Estimated by a model fitted to DFT

With ML-estimated r²SCAN+rVV10, we obtain for Ba2PbO4(110) covered by Pd5B2(100) (remark: this method failed a lab check: work of separation) a work of separation of 1.7 J/m².
With ML-estimated r²SCAN+rVV10, we obtain for Fm-3m MgS(100) on I-42d ZnGeP2(110) a work of separation of 0.6 J/m².
Calculations on HfSiS(001) covered by Tm(10-11) with ML-estimated r²SCAN+rVV10 yield a work of separation of 2.1 J/m².
Calculations on HoHg(111) covered by V2C(010) with ML-estimated r²SCAN+rVV10 yield a work of separation of 3.3 J/m².
With ML-estimated r²SCAN+rVV10, we obtain for Pm-3m TbZn(111) on I4/mmm Hf3Te2(001) a work of separation of 1.4 J/m².
Calculations on InS(010) covered by ScPt(110) with ML-estimated r²SCAN+rVV10 (remark: this method failed a lab check: work of separation) yield a work of separation of 2 J/m².
Calculations on YGa2(10-11) covered by Ta(100) with ML-estimated r²SCAN+rVV10 yield a work of separation of 2.8 J/m².
Calculations on Gd2BiO2(101) covered by ScS(100) with ML-estimated r²SCAN+rVV10 yield a work of separation of 1.1 J/m².
Calculations on R-3m Y2C(0001) on P-3m1 Sb2Te(0001) with ML-estimated r²SCAN+rVV10 yield a work of separation of 2 J/m².
With ML-estimated r²SCAN+rVV10, we obtain for Ga(010) on ZrO2(−111) (baddeleyite structure) (remark: this method failed a lab check: a work of adhesion's change between two substrates) a work of separation of 0.9 J/m².
With ML-estimated r²SCAN+rVV10, we obtain for PtAl(110) covered by ScSb(100) a work of separation of 1.9 J/m².
Calculations on Ir(111) covered by SrHg(110) with ML-estimated r²SCAN+rVV10 yield a work of separation of 2.9 J/m².